Surrogate-model predictions

Calculations on IrO₂(100) [P4₂/mnm] deposited on SrCN₂(011̄2) [R3̄m] with estimated r²SCAN+rVV10 (remark: this method failed a lab check: work of separation) yield a work of separation (WoS) of 1.3 J/m².

With estimated r²SCAN+rVV10, we obtain for HfC(100) [Fm3̄m] deposited on PbTi₃O₇(001) [P2₁/m] (remark: this method failed a lab check: work of separation) a work of separation (WoS) of 1.8 J/m².